Estimates for ideal, clean interfaces

{"formula": "film of F4̄3m Li₂AgSb(100) on Pmn2₁ AgCd₂GaS₄(100)", "xc": "ML-estimated r2SCAN+rVV10", "work of interfacial separation [J m-2]": 1.4}
{"formula": "film of Ibam Ti₆Ge₅(010) on I4̄2d ZnGeP₂(110)", "xc": "ML-estimated r2SCAN+rVV10", "remark": "this method failed a lab check: work of separation", "work of interfacial separation [J m-2]": 1.8}
{"formula": "C2/m NbTe2(10-1) on Cmc21 K2Se3(010)", "xc": "ML-estimated r2SCAN+rVV10", "remark": "this method failed a lab check: work of separation", "work of interfacial separation [J m-2]": 0.4}
{"formula": "film of I4/mmm In(001) on Pnma NiSi(011)", "xc": "ML-estimated r2SCAN+rVV10", "work of interfacial separation [J m-2]": 1.7}
{"formula": "film of I4₁/amd Sn(110) on Pm3̄m TiRe(110)", "xc": "ML-estimated r2SCAN+rVV10", "work of interfacial separation [J m-2]": 3.3}
{"formula": "Fm-3m Ag(110) on Ibam Ba2ZnSb2(110)", "xc": "ML-estimated r2SCAN+rVV10", "remark": "this method failed a lab check: work of separation", "work of interfacial separation [J m-2]": 1.1}
{"formula": "film of P4₂/mnm IrO₂(101) on I4/mcm CoSn₂(110)", "xc": "ML-estimated r2SCAN+rVV10", "work of interfacial separation [J m-2]": 2.4}
{"formula": "film of P6₃/mcm Zr₅Si₃(101̄1) on Fddd TiSi₂(111)", "xc": "ML-estimated r2SCAN+rVV10", "work of interfacial separation [J m-2]": 3.1}
{"formula": "film of Fm3̄m HgPo(110) on Fd3̄m LaNi₂(111)", "xc": "ML-estimated r2SCAN+rVV10", "work of interfacial separation [J m-2]": 2.3}
{"formula": "film of P6₃/mmc Re(101̄1) on P6₃/mmc Mg(0001)", "xc": "ML-estimated r2SCAN+rVV10", "work of interfacial separation [J m-2]": 3.1}
{"formula": "Zr(0001) on OsO₂(101)", "xc": "ML-estimated r2SCAN+rVV10", "remark": "this method has passed no lab check, and failed one on pairs that react", "work of separation (WoS) [J m-2]": 5.5}
{"formula": "film of R3̄m KLaTe₂(0001) on R3̄ MgPdF₆(0001)", "xc": "ML-estimated r2SCAN+rVV10", "work of interfacial separation [J m-2]": 1}
{"formula": "film of I4/mcm TlInTe₂(110) on P3̄m1 SrZn₂As₂(101̄1)", "xc": "ML-estimated r2SCAN+rVV10", "work of interfacial separation [J m-2]": 0.5}
{"formula": "Pm-3m CoGa(110) on I-42d CuAlTe2(110)", "xc": "ML-estimated r2SCAN+rVV10", "remark": "this method failed a lab check: work of separation", "work of interfacial separation [J m-2]": 1.2}
{"formula": "film of I4/mmm WSi₂(101) on P6₃/mmc Tl(0001)", "xc": "ML-estimated r2SCAN+rVV10", "work of interfacial separation [J m-2]": 1.4}
{"formula": "film of P6₃/mmc Os(0001) on P6/mmm ThNi₂(101̄1)", "xc": "ML-estimated r2SCAN+rVV10", "work of interfacial separation [J m-2]": 4.2}